crystal	symmetry	case	method	remark	result
ZrO2(110) (P2_1/c) with a SrTiO3(100) (Pm-3m) overlayer	-	-	ML-r2SCAN+rVV10	this method failed a lab check	ideal work of separation 1.82 J/m2
Sr3CaPt	C2/c	-	ML-r2SCAN+rVV10	-	shear modulus G 9.7 GPa
amorphous GeSeS (atomic ratio Ge:Se:S = 19:41:40)	-	-	an ML model of a learned potential	-	mass density ρm 3.14 g/cm3
BaSr2Mo3Se9	P-1	-	ML-r2SCAN+U	-	electron effective mass 3.6 m_e
SrZnF4	Cmc2_1	(010) facet	ML-r2SCAN+rVV10	-	ionisation energy 7.69 eV
Zn2FeUO6	C2/c	-	ML-r2SCAN+U	-	bulk modulus B 138 GPa
amorphous Y22Si14Ga10Te54	-	-	ML-r2SCAN+rVV10	a learned potential made the glass	energy of formation -0.59 eV/atom
In0.1875Ga0.8125As0.3125Sb0.6875/Ga0.8125Al0.1875Sb on In0.25Al0.75Sb(001)	-	-	ML-HSE06+SOC	this method failed a lab check	CBM of Al0.1875Ga0.8125Sb relative to In0.1875Ga0.8125As0.3125Sb0.6875 0.49 eV
Ag2MoO4	Pnnm	-	ML-DFT (r2SCAN)	-	shear modulus G 14.3 GPa
Ti2Co3Ga2	R-3m	-	ML-DFT (r2SCAN)	-	predicted band gap 0.00 eV
Ti12CuAl3	P-42_1m	-	ML-DFT (r2SCAN)	-	ωp 1.97 eV
AgCuS(010) (Cmcm) with a W2C(101) (Pbcn) overlayer	-	-	ML-r2SCAN+rVV10	this method failed a lab check	ideal work of separation 2.83 J/m2
Y3IrS2	I4/mmm	(310) facet	ML-r2SCAN+rVV10	-	E_surf 0.97 J/m2
Cu2SnTe3(010) (Imm2)/V2O5(001) (P2_1/m) interface	-	-	ML-r2SCAN+rVV10 with HSE06 band edges	this method failed a lab check	Schottky barrier height for electrons 0.34 eV
ScAg6Zn5	Cmmm	(151) facet	ML-DFT (r2SCAN)	-	E_surf 1.05 J/m2
amorphous Ga–Al–O–N (32.2 at.% Ga, 10.7 at.% Al, 42.2 at.% O and 14.8 at.% N)	-	-	ML-DFT (r2SCAN)	a learned potential made the glass	ΔEf -2.01 eV/atom
Y6Zn13Cu6Ge2	F-43m	-	ML-DFT (r2SCAN)	-	predicted band gap 0.00 eV
La23GdO32Br8	P4mm	-	ML-DFT (r2SCAN)	-	predicted band gap 3.36 eV
Ca2MgZn9	R-3m	-	ML-DFT (r2SCAN)	-	heat of formation -0.21 eV/atom
MgCd2ZnTe4	I-4	-	ML-DFT (r2SCAN)	-	bulk modulus B 41.7 GPa
Ta3RuRh2	P4/mmm	-	ML-DFT (r2SCAN)	-	predicted band gap 0.00 eV
amorphous La0.67Sr0.33O1.335	-	-	ML-r2SCAN+rVV10	a learned potential made the glass	material density 5.56 g/cm3
Ra10Zr2OsO18	Fdd2	-	ML-r2SCAN+U and HSE06	-	static dielectric constant ε0 24.7
BaSrTi3O8	P-1	-	ML-hybrid DFT (HSE06)	-	predicted band gap 4.83 eV
FrBiPo2	R-3m	-	ML-r2SCAN+rVV10	-	electron effective mass 0.117 m_e
Ca2AgIrO6	P-4m2	-	ML-DFT (r2SCAN)	-	predicted band gap 0.00 eV
Mg2TiS4	Pnma	Tb_Mg, under the most favorable growth conditions for the defect	ML-r2SCAN with HSE06 band edges	further charges may be stable	formation energy (EF = Eg/2) 0.09 eV
ZnO(0001)/VNi2Ga interface	-	-	ML-DFT (r2SCAN)	-	areal energy density of the interface 0.46 J/m2
SrZr4(PO4)6	R-3	Al_Zr	ML-hybrid DFT (HSE06)	further charges may be stable	(−/0) charge transition level above the VBM 0.84 eV
face-centered cubic Au	-	isolated Y solute atom	ML-DFT (r2SCAN)	-	solution enthalpy referenced to the pure solute element -2.72 eV
Ce3Ag4Sn4	Immm	-	ML-DFT (r2SCAN)	-	heat of formation -0.53 eV/atom
MnIn2Y	Fm-3m	-	ML-DFT (r2SCAN)	-	predicted band gap 0.00 eV